K2Ca6Si4O15 (P2/c, No. 13), P incorporated on the Si sublattice (P_Si); ML-HSE (remark: further charges may be stable); ε(0/1+) − Ev 5.31 eV
Ge7Au2S9 (C2, No. 5), Ge self-interstitial (Ge_i); ML-DD-RSH-CAM (remark: further charges may be stable); ε(0/1+) − Ev 1.36 eV
BiGaS3 (Pna21), F on S's site; ML-r²SCAN with HSE06 band edges (remark: further charges may be stable); ε(0/1+) − Ev 2.31 eV
BiNbO4 (Cmcm, No. 63), Li at an interstitial site (Li_i); ML-HSE (remark: further charges may be stable); ε(0/1+) − Ev 3.37 eV
Ba2Sn3O8 (C2/m, No. 12), Ni incorporated on the Ba sublattice (Ni_Ba); ML-DD-RSH-CAM (remark: further charges may be stable); ε(0/1+) − Ev 2.21 eV
Mg2Si2As3P (C2, No. 5), vacant Mg site (Vac_Mg); ML-HSE (remark: further charges may be stable); ε(0/1+) − Ev 0.30 eV
Al7GaP8 (F-43m, No. 216), Sb incorporated on the Ga sublattice (Sb_Ga); ML-HSE (remark: further charges may be stable); ε(0/1+) − Ev 1.57 eV
SrIn2O4 (Pnma, No. 62), Sn incorporated on the In sublattice (Sn_In); ML-r²SCAN with HSE06 band edges (remark: further charges may be stable); ε(0/1+) − Ev 3.45 eV
ZnP2S6 (C2/c, No. 15), Br incorporated on the S sublattice (Br_S); ML-r²SCAN with HSE06 band edges (remark: further charges may be stable); ε(0/1+) − Ev 1.53 eV
GaTaO4 (P2/c, No. 13), Cl incorporated on the O sublattice (Cl_O); ML-r²SCAN with HSE06 band edges (remark: further charges may be stable); ε(0/1+) − Ev 4.48 eV
ZrSnO4 (Cm), Sc on Zr's site; ML-DD-RSH-CAM (remark: further charges may be stable); ε(0/1+) − Ev 1.25 eV
Y4Hf3O12 (P-1), Zr on Y's site; ML-HSE (remark: further charges may be stable); ε(0/1+) − Ev 5.34 eV
KEr2CuSe4 (P-1, No. 2), antisite Er on the K sublattice (Er_K); ML-r²SCAN+rVV10 with HSE06 band edges (remark: further charges may be stable; 4f levels left out); ε(0/1+) − Ev 1.88 eV
YbP3Ir2S3 (P-1), S vacancy; ML-DD-RSH-CAM (remark: further charges may be stable); ε(0/1+) − Ev 0.61 eV
AcPaO4 (I41/amd, No. 141), Hf incorporated on the Ac sublattice (Hf_Ac); ML-r²SCAN with HSE06 band edges (remark: further charges may be stable); ε(0/1+) − Ev 3.90 eV
Bi6SeO12 (R-3, No. 148), Te incorporated on the Bi sublattice (Te_Bi); ML-r²SCAN with HSE06 band edges (remark: further charges may be stable); ε(0/1+) − Ev 2.30 eV
Ba2SnO4 (P21/m, No. 11), O self-interstitial (O_i); ML-HSE (remark: further charges may be stable); ε(0/1+) − Ev 0.87 eV
Zn4TeSe3 (P-43m, No. 215), Al incorporated on the Zn sublattice (Al_Zn); ML-r²SCAN+rVV10 with HSE06 band edges (remark: further charges may be stable); ε(0/1+) − Ev 2.10 eV
orthorhombic Ca2Ge, As incorporated on the Ge sublattice (As_Ge); ML-r²SCAN with HSE06 band edges (remark: further charges may be stable); ε(0/1+) − Ev 0.70 eV
Li2CaGeO4 (I-42m, No. 121), Si incorporated on the Ge sublattice (Si_Ge); ML-HSE (remark: further charges may be stable); ε(0/1+) − Ev 0.86 eV
Y4N2Te3 (Pnma, No. 62), vacant N site (Vac_N); ML-HSE (remark: further charges may be stable); ε(0/1+) − Ev 1.69 eV
As2Se3 (P21/c, No. 14), F incorporated on the Se sublattice (F_Se); ML-r²SCAN+rVV10 with HSE06 band edges (remark: further charges may be stable); ε(0/1+) − Ev 0.97 eV
InGeTe3 (P-31m, No. 162), N incorporated on the Te sublattice (N_Te); ML-HSE (remark: further charges may be stable); ε(0/1+) − Ev 0.13 eV
low-temperature Ag7PS6 argyrodite, S self-interstitial (S_i); ML-HSE (remark: further charges may be stable); ε(0/1+) − Ev 0.65 eV
NaLiCeS3 (P21/m, No. 11), antisite Li on the Ce sublattice (Li_Ce); ML-HSE (remark: further charges may be stable); ε(0/1+) − Ev 0.84 eV
Ga8SbAs7 (F-43m, No. 216), vacant Sb site (Vac_Sb); ML-r²SCAN with HSE06 band edges (remark: further charges may be stable); ε(0/1+) − Ev 0.58 eV
LiInSb4 (Pnma, No. 62), antisite Sb on the Li sublattice (Sb_Li); ML-DD-RSH-CAM (remark: further charges may be stable); ε(0/1+) − Ev 0.60 eV
Ba3CaO4 (Cmmm, No. 65), Ca self-interstitial (Ca_i); ML-r²SCAN with HSE06 band edges (remark: further charges may be stable); ε(0/1+) − Ev 3.41 eV
GaNb3O9 (C2/m, No. 12), Mn incorporated on the Nb sublattice (Mn_Nb); ML-HSE (remark: further charges may be stable); ε(0/1+) − Ev 0.58 eV
SrMoO4 (P21/c, No. 14), F incorporated on the O sublattice (F_O); ML-r²SCAN with HSE06 band edges (remark: further charges may be stable); ε(0/1+) − Ev 4.23 eV
RuTeSe (Pbca), Dy on Ru's site; ML-r²SCAN with HSE06 band edges (remark: further charges may be stable; 4f levels left out); ε(0/1+) − Ev 0.71 eV
BaAl2(P2O7)2 (P-1, No. 2), C incorporated on the O sublattice (C_O); ML-r²SCAN with HSE06 band edges (remark: further charges may be stable); ε(0/1+) − Ev 3.59 eV